Approximate values: calculated results with some random noise added.

With the approximate r²SCAN+rVV10 functional, the rigid work of separation for Ru(11-20)/1L GaS works out to about 1.72 J/m².
For a system consisting of crystalline Zr3Nb in contact with amorphous ZrO2, interfacial oxygen 7 nm⁻² (remark: a learned potential made the glass), the approximate r²SCAN unrelaxed work of adhesion is about 3.33 J/m².
We consider crystalline W3Au in contact with amorphous ZrO2, interfacial oxygen 4.5 nm⁻² (remark: a learned potential made the glass), for which the approximate r²SCAN unrelaxed work of adhesion is about 2.56 J/m².
With approximate r²SCAN, the unrelaxed work of adhesion for crystalline Nb3Ti in contact with amorphous Al2O3 (remark: a learned potential made the glass) is 3.28 J/m².
If approximate r²SCAN is used for crystalline Ti3ZrC4 in contact with amorphous HfO2, interfacial oxygen 7 nm⁻² (remark: a learned potential made the glass), the resulting unrelaxed work of adhesion is 2.9 J/m².
[approximate r²SCAN] The unrelaxed work of adhesion for crystalline Mo3ScN4 in contact with amorphous Al2O3 (remark: a learned potential made the glass) is 1.76 J/m².
Question: For crystalline Al3Cr in contact with amorphous HfO2 (remark: a learned potential made the glass), what is the unrelaxed work of adhesion in approximate r²SCAN? Answer: 1.64 J/m².
In the approximate r²SCAN+rVV10 description of Sb(01-12)/1L phosphorene, the rigid work of separation is about 0.55 J/m².
The approximate r²SCAN+rVV10 functional places the rigid work of separation for V(100)/1L MoSSe (S side down) (remark: the sheet didn't stay whole) at 4.74 J/m².
Here the rigid work of separation for TiN(100)/1L GaTe is given by approximate r²SCAN+rVV10 as about 0.6 J/m².
Note that the approximate r²SCAN unrelaxed work of adhesion for crystalline V on amorphous HfO2 with 2 O/nm² between them (remark: a learned potential made the glass) is about 3.34 J/m².
The approximate r²SCAN+rVV10 number for the rigid work of separation of monolayer phosphorene on Ti(10-10) (remark: the sheet didn't stay whole) is 6.97 J/m².
